Machine-learning estimates, not calculations

{"compound": "trigonal GeO2(10-11) with a Pd(111) overlayer", "method": "estimated r2SCAN+rVV10", "remark": "this method failed a lab check: work of separation", "work of separation [J/m²]": 2.13}